{"formula": "MgTiAuIn", "sg": "P4mm", "xc": "ML-r²SCAN", "predicted E_gap [eV]": 0.0}
{"formula": "monolayer MoS2 on Ti(10-10)", "xc": "ML-r²SCAN+rVV10 with HSE06 band edges", "remark": "this method failed a lab check", "Schottky barrier to the conduction band [eV]": 1.1}
{"formula": "SrAuScSe3", "sg": "P2_1/m", "case": "at 300 K", "xc": "ML-r²SCAN", "isotopically pure κph [W/m-K]": 1.2}
{"formula": "Zn0.42Ge0.37W0.21O1.79 glass", "xc": "ML-r²SCAN+rVV10", "remark": "a learned potential made the glass", "energy of formation from the elements [eV atom⁻¹]": -1.8}